These calculated values have been blurred a little, so none is exact

HfO2 [Pca21], nearest-neighbor pair of Al on the Hf site and Al at a Hf site | approximate HSE06 (remark: the host may rearrange around Al_Hf–Al_Hf(0)) | complex binding energy, Al_Hf(0) + Al_Hf(0) → Al_Hf–Al_Hf(0) 1.78 eV